Estimated by a model fitted to DFT

ML-estimated HSE06 predicts that W on Al's site next to Y on Al's site in wurtzite AlN has a complex binding energy, W_Al(-2) + Y_Al(0) → W_Al–Y_Al(-2) of 0.5 eV.

ML-predicted HSE06 gives a complex of P on the C site and a Ni atom at an interstitial site in C (Fd-3m) an association energy for P_C(+1) + Ni_i(-1) → P_C–Ni_i(0) of 1.84 eV.

ML-predicted HSE06 predicts that the Co_i-Cu_i complex in silicon has a binding energy evaluated at mid-gap of -0.17 eV.

ML-estimated HSE06 gives the F-on-S substitution as a nearest neighbour of a single H interstitial in bulk 2H-WS2 an energy lowering upon pairing, F_S(+1) + H_i(+1) → F_S–H_i(+2) of -0.02 eV.

estimated HSE06 predicts that the Ge_Mg-Cr_i pair in MgO (Fm-3m) has a reaction energy gain for Ge_Mg(+2) + Cr_i(+2) → Ge_Mg–Cr_i(+4) of -1.3 eV.

ML-estimated HSE06 gives the Nb_W-C_i pair in bulk 2H-WSe2 an energy lowering upon pairing, Nb_W(-1) + C_i(0) → Nb_W–C_i(-1) of 0.26 eV.

surrogate HSE06 predicts that Si occupying one Hf site next to Si at a site normally held by O in polar orthorhombic HfO2 (Pca21) has a binding energy (positive if they attract) (Si_Hf(0) + Si_O(-2) → Si_Hf–Si_O(-2)) of 1.91 eV.

ML-HSE06 gives Sc on Ga's site next to interstitial Na in alpha-GaN a E_B (neutral) of 0.11 eV.

ML-hybrid DFT (HSE06) predicts that the complex formed by an interstitial vanadium atom and a Ce vacancy in ceria (CeO₂) has an association energy for EF at midgap (energy released on pairing) of 4.19 eV.

ML-HSE06 gives I on N's site next to I on N's site in β-Si3N4 a complex binding energy for total charge -2 of 0.69 eV.

ML-estimated HSE06 gives Zr on Hf's site next to interstitial Li in HfZrO4 (Pc) (an ordered alloy) a binding energy for Zr_Hf(0) + Li_i(+1) → Zr_Hf–Li_i(+1) of 0.04 eV.

ML-estimated HSE06 predicts that a complex of Te occupying one O site and the Li_i defect at nearest-neighbour separation in alpha-Al2O3 (R-3c) has a fixed-charge binding energy (q = -1) of 0.96 eV.

ML-HSE06 predicts that a Be substitutional on Si paired with a vanadium substitutional on Si in 4H-CSi (P6_3mc) has an Eb (positive = bound) for Be_Si′′ + vanadium_Si^× -> (Be_Si-vanadium_Si)′′ of 0.31 eV.

ML-predicted HSE06 gives Mo occupying one Zr site adjacent to a vacancy on the O sublattice in monoclinic ZrO2 (P21/c) a pair binding energy (Mo_Zr(0) + v_O(+1) → Mo_Zr–v_O(+1)) of 0.56 eV.

surrogate HSE06 gives the Mg_Si substitutional defect and the N interstitial side by side in α-quartz SiO2 a binding energy (positive if they attract) (Mg_Si(-1) + N_i(+1) → Mg_Si–N_i(0)) of 3.44 eV.

ML-predicted HSE06 predicts that interstitial Fe next to interstitial O in diamond-cubic Ge (Fd-3m) has a binding energy with the Fermi level at the conduction band's bottom of 0.4 eV.